Machine-learning estimates, not calculations

At the ML-estimated r²SCAN+rVV10 level, orthorhombic ScGe₂(001) on top of tetragonal CuBSe₂(101) (remark: this method failed a lab check: work of separation) shows a separation work of 1.41 J/m2.